Estimates for ideal, clean interfaces

tetragonal CuBSe2(101)/hexagonal ZnO(11-20) interface / ML-estimated r2SCAN+rVV10 / work per unit area to separate the interface into two free surfaces: 1.02 J/m^2
WC-type MoP(10-11)/hexagonal ZnO(0001)A interface / ML-estimated r2SCAN+rVV10 (remark: this method failed a lab check: work of separation) / work per unit area to separate the interface into two free surfaces: 2.26 J/m^2